# Machine-learning estimates

Task: estimate the ML-HSE06 hybrid DFT result for Zn4Pb2SeS3Cl8 (space group P2/c).
Answer: predicted electronic band gap 3.18 eV